Y3Ti4Cu3Si6Ir5 in Amm2 was studied in ML-r2SCAN meta-GGA, where its total solar absorptance of an opaque surface equals 48 %.

Ni7Ti in P-6m2 was studied in ML-r2SCAN meta-GGA, where its mean imaginary part of the interband dielectric function from 800 to 2500 nm equals 57.

Within ML-r2SCAN+rVV10 with HSE06 band edges, the orthorhombic CaTiO3(010)/cubic GaAs(110) heterojunction, lattice match 3 is found to have a conduction band offset Ec(CaTiO3) − Ec(GaAs) of -0.5 eV.

Within ML-r2SCAN+rVV10, BiF3 in Pnma is found to have a hole mass parallel to the c-axis of 4 m_0.